Estimated by a model fitted to DFT

[ML-estimated r²SCAN+rVV10] I4/mcm CuAl2(110)/P-3m1 Ti2O(10-10) interface: ideal work of separation = 3.73 J/m²
[ML-estimated r²SCAN+rVV10] Pa-3 PdAs2(110) on P-4m2 InGaAs2(100) [zincblende (110)] (remark: this method failed a lab check: work of separation): ideal work of separation = 1.33 J/m²